Machine-learning estimates for possibly hypothetical materials (not first-principles results):

When Zn$_{2}$SiTe$_{4}$ (#111) (T = 300 K) is calculated with ML-r2SCAN+rVV10, the κ$_{L}$ (isotopically pure) is 6.0 W m⁻¹ K⁻¹.

We ran ML-r2SCAN meta-GGA on AgGaAl$_{2}$Rb$_{2}$Sb$_{4}$ (#63) (T = 300 K) and found that its κ$_{L}$ (isotopically pure) is 0.97 W m⁻¹ K⁻¹.